Estimates for ideal, clean interfaces

At the estimated r2SCAN+rVV10 level, the bcc W(100)/trigonal Ag2F(10-10) interface shows an ideal work of separation (W_sep) of 3.2 J/m2. According to estimated r2SCAN+rVV10, the TaN(10-10) [P-62m]/L12 VIr3(110) interface has an ideal work of separation (W_sep) of 4.96 J/m2. According to estimated r2SCAN+rVV10, Pbcn Mo2C(101) on Pnnm CaBr2(100) (remark: this method failed a lab check: work of separation) has an ideal work of separation (W_sep) of 0.8 J/m2. At the estimated r2SCAN+rVV10 level, the perovskite Ti3AlC(100)/CsCl-type YbPd(111) interface shows an ideal work of separation (W_sep) of 3.05 J/m2. According to estimated r2SCAN+rVV10, Pnnm CuSe2(010) on P63/mmc Re(10-11) has an ideal work of separation (W_sep) of 3.28 J/m2. At the estimated r2SCAN+rVV10 level, P-6m2 WC(10-11) on Pbca ZnAs(100) (remark: this method failed a lab check: work of separation) shows an ideal work of separation (W_sep) of 2.35 J/m2. At the estimated r2SCAN+rVV10 level, I4/mcm Zr2Ni(110) on Pm-3m LaB6(111) shows an ideal work of separation (W_sep) of 2.99 J/m2. At the estimated r2SCAN+rVV10 level, the η′-Cu6Sn5(001)/tetragonal ZrS(001) interface shows an ideal work of separation (W_sep) of 0.75 J/m2. At the estimated r2SCAN+rVV10 level, the cubic CdTe(111)B/orthorhombic PbO(100) interface shows an ideal work of separation (W_sep) of 0.3 J/m2. According to estimated r2SCAN+rVV10, the hexagonal PtSb(10-11)/orthorhombic TiGe2(010) interface has an ideal work of separation (W_sep) of 2.17 J/m2. At the estimated r2SCAN+rVV10 level, the bcc Li(110)/B2 VTc(110) interface shows an ideal work of separation (W_sep) of 2.25 J/m2. At the estimated r2SCAN+rVV10 level, the cubic HfRu(111)/chalcopyrite CaGeN2(001) interface (remark: this method failed a lab check: work of separation) shows an ideal work of separation (W_sep) of 3.55 J/m2.